# Learned estimates of DFT results for real and hypothetical materials

compound; space group; case; theory; result
MoOsC; Pnnm; (010) surface; an ML model of the study of adsorption in HSE06 (starting from r2SCAN's structures); ΔE_H* (HSE06) -0.9 eV
P3Sb2Y; #11; (100) surface; ML-r2SCAN; ΔE_H* (r2SCAN) 0.3 eV
lanthanum iron oxide (La2FeO5); #14; (10-2) surface; ML-RPBE; RPBE adsorption energy of N 1.9 eV
Rh5PdGa6 intermetallic; #71; (112) surface; ML-r2SCAN; ΔE_H* (r2SCAN) -0.3 eV
Ta2N; Pbcm; (010) surface; ML-RPBE; energy of adsorption of HCOO (GGA-RPBE) -3.0 eV
SmLu3; P63/mmc; (0001) surface; ML-RPBE; RPBE adsorption energy of N -2.8 eV
FeMgGe; P4/nmm; (001) surface; ML-r2SCAN; ΔE_H* (r2SCAN) 0.2 eV
AuCNSc3; #164; (0001) surface; an ML model of the study of adsorption in HSE06+D4 (starting from r2SCAN's structures); HSE06+D4 adsorption energy of sulfur -2.1 eV
YRhAl; C2/m; (100) surface; ML-r2SCAN; ΔE_H* (r2SCAN) -0.6 eV
silver gold germanide (Ag2AuGe); #216; (100) surface; ML-RPBE; RPBE adsorption energy of Cl -0.5 eV
As3CsO8; #59; (001) surface; an ML model of the study of adsorption in HSE06+D4 (starting from r2SCAN's structures); adsorption energy E_ads of OH calculated using HSE06 with the D4 dispersion correction 2.6 eV
TcHf4Ge3; I4/mcm; (110) surface; ML-RPBE; RPBE adsorption energy of H -0.9 eV
As5PSc6; #12; (001) surface; an ML model of the study of adsorption in HSE06 (starting from r2SCAN+rVV10's structures); E_ads of CO (HSE06) -0.6 eV
Hf2Zr2C3O; Cm; (102) surface; ML-RPBE; RPBE adsorption energy of C 2.6 eV
LuLaO3; Pnma; (121) surface; an ML model of the study of adsorption in HSE06 (starting from r2SCAN's structures); E_ads of OH (HSE06) 0.7 eV
radium silver oxide (Ra3AgO4); #221; (100) surface; ML-r2SCAN; H2O adsorption energy using the regularized-restored SCAN (r²SCAN) functional -0.7 eV